Estimated by a model fitted to DFT

- cubic Mo3Ga (100)/orthorhombic MoGe2 (101): ML-predicted r²SCAN+rVV10 work of separation 3.92 J/m²
- A15 Nb3Te (100)/zinc-blende BN (110): ML-predicted r²SCAN+rVV10 (remark: this method failed a lab check: work of separation) work of separation 2.05 J/m²